Predictions of a model fitted to DFT for known or invented materials (not simulated directly):

Calculations on Ca5V3Fe5As2O20 (C2/c) with ML-r2SCAN+U and PBEsol+U yield a high-frequency dielectric constant of 6.09. Calculations on Ir₂TiZnO₈ (P2) with ML-r2SCAN+rVV10, without spin-orbit coupling, over all directions yield an electron band mass of 2.71 m0. With ML-r2SCAN meta-GGA, we obtain for La₀.₇₄Si₀.₂₆O₁.₃₃₂N₀.₁₉₉ glass (remark: a learned potential made the glass) an estimated bandgap with tail states of 3.30 eV. With ML-r2SCAN+rVV10, we obtain for Sr2Pd4InSb3 (P-6m2) an estimated energy band gap of 0.00 eV. Calculations on PuAmAg₂O₆ (R3̄) with ML-r2SCAN meta-GGA yield an effective mass (holes) of 3.00 m0. Calculations on the orthorhombic CsPbBr₃(010)/cubic BeSe(110) heterojunction with ML-r2SCAN+rVV10 with HSE06 band edges yield a barrier height for holes going from CsPbBr₃ to BeSe of 0.13 eV. With ML-RPBE, we obtain for the (0001) surface of Pt2Se3 (R-3m) an OOH adsorption energy (RPBE) of 4.80 eV. With ML-r2SCAN+rVV10, we obtain for a film of orthorhombic Ag₂O₃(010) on tetragonal ScPO₄(100) (remark: this method failed a lab check) an interfacial work of separation of 1.17 J m⁻². With ML-r2SCAN with HSE06 band edges, we obtain for the Si(110)/Hf₂Au interface (remark: this method failed a lab check) a φ_Bn of 0.33 eV. Calculations on C₁₁H₁₂O₃ (P2₁) with ML-r2SCAN+rVV10 yield an estimated energy band gap of 3.57 eV. With ML-r2SCAN meta-GGA, we obtain for a neutral Ag vacancy in Ag2BAlSe4 (I-4) (Ag-rich) an E_form of 0.47 eV. With an ML model of a dielectric-dependent hybrid+SOC, we obtain for the SrGeO₃–LaAl₀.₇₅Y₀.₂₅O₃ heterointerface, strained to BiSc₀.₇₅In₀.₂₅O₃ (001) (remark: this method failed a lab check) a barrier height for holes going from SrGeO₃ to LaAl₀.₇₅Y₀.₂₅O₃ of 0.12 eV.